Surrogate-model predictions for known or invented materials.

* Zr<sub>9</sub>Mn<sub>6</sub>PdAu<sub>3</sub> in R3: ML-r²SCAN shear modulus μ 44.3 GPa
* junction between Ge<sub>0.40625</sub>Si<sub>0.59375</sub> and Al<sub>0.5</sub>In<sub>0.5</sub>P, (001) orientation, at the in-plane lattice constant of Si: ML-HSE06 + SOC (remark: this method failed a lab check) valence band offset of the first layer with respect to the second layer 0.66 eV
* Y<sub>2</sub>HfMoO<sub>4</sub> in P2/m: ML-r²SCAN estimated band gap 0.00 eV
* Lu<sub>3</sub>In<sub>5</sub>O<sub>12</sub> in P3: ML-HSE06+D3 ε<sub>inf</sub> 4.00
* Ni4Zn5Ba2 in P2/m: ML-r²SCAN estimated band gap 0.00 eV
* CaAl<sub>4</sub>S<sub>7</sub> in Pmn2<sub>1</sub>: ML-r²SCAN formation enthalpy -1.42 eV atom⁻¹
* Y<sub>2</sub>In/Si (111) metal-semiconductor junction: ML-r2SCAN with HSE06 band edges (remark: this method failed a lab check) n-type barrier height 0.27 eV
* SbPt3P in P4mm: ML-HSE estimated band gap 0.00 eV